Estimates from a network trained on simulations for real and hypothetical materials (not simulated directly).

We ran ML-DFT-r2SCAN on Fe4Nb8Mn3 in Pc, #7 and found that its mean sound speed is 3.14 km s⁻¹.
We ran ML-DFT-r2SCAN on CaLa2Zr6In2Ga4 in P422 and found that its mean sound speed is 2.85 km s⁻¹.
When Sn4TiZr2Ca4S16 in C2/m, #12 is calculated with ML-r2SCAN+rVV10, the mean sound speed is 2.79 km s⁻¹.
When PdIrSr2Si2 in P-6m2, #187 is calculated with ML-DFT-r2SCAN, the mean sound speed is 2.53 km s⁻¹.
We ran ML-DFT-r2SCAN on Tc3Fe9Sb7 in Pmmn, #59 and found that its mean sound speed is 2.57 km s⁻¹.
We ran ML-DFT-r2SCAN on MnNiGe in P4/nmm and found that its mean sound speed is 2.92 km s⁻¹.
When W3Pb2OsIr3O24 in P21/c, #14 is calculated with ML-DFT-r2SCAN, the mean sound speed is 2.79 km s⁻¹.
When Mo3ThNa2O12 in C2/c, #15 is calculated with ML-DFT-r2SCAN, the mean sound speed is 2.61 km s⁻¹.
When Pt3Zn2Zr3 in Immm, #71 is calculated with ML-DFT-r2SCAN, the mean sound speed is 2.37 km s⁻¹.
We ran ML-DFT-r2SCAN on Be3CeB2 in P6/mmm, #191 and found that its mean sound speed is 5.48 km s⁻¹.
When Pd4Bi4Co3Ti21 in P-3m1, #164 is calculated with ML-DFT-r2SCAN, the mean sound speed is 3.05 km s⁻¹.
We ran ML-DFT-r2SCAN on YS2GeC in P4/mmm, #123 and found that its mean sound speed is 3.40 km s⁻¹.
When ErFSi in P-62m is calculated with ML-DFT-r2SCAN, the mean sound speed is 3.11 km s⁻¹.
We ran ML-DFT-r2SCAN on GdBi2O4I in P4/mmm and found that its mean sound speed is 2.42 km s⁻¹.
When Bi5Ni15N3Cl2 in P-1, #2 is calculated with ML-DFT-r2SCAN, the mean sound speed is 1.99 km s⁻¹.
We ran ML-DFT-r2SCAN on InCaAu2Ga2 in P-3m1 and found that its mean sound speed is 1.93 km s⁻¹.
When Ni4Au3LuO12 in Im-3, #204 is calculated with ML-r2SCAN+U, the mean sound speed is 3.32 km s⁻¹.
We ran ML-DFT-r2SCAN on Ti3Nb2Al3 in Immm and found that its mean sound speed is 3.63 km s⁻¹.
We ran ML-DFT-r2SCAN on YIn4Al2 in I4/mmm and found that its mean sound speed is 2.02 km s⁻¹.
We ran ML-DFT-r2SCAN on FeNiPd2 in P4/mmm and found that its mean sound speed is 3.08 km s⁻¹.
When La2Au3Pt6 in P-62m is calculated with ML-DFT-r2SCAN, the mean sound speed is 1.79 km s⁻¹.
We ran ML-DFT-r2SCAN on As4P2Ir3Ru3Au4 in P4/mmm, #123 and found that its mean sound speed is 2.28 km s⁻¹.
We ran ML-r2SCAN+rVV10 on Al8H16Ba2O14 in P-1, #2 and found that its mean sound speed is 3.10 km s⁻¹.
When AuPt4Nb in F-43m, #216 is calculated with ML-DFT-r2SCAN, the mean sound speed is 2.52 km s⁻¹.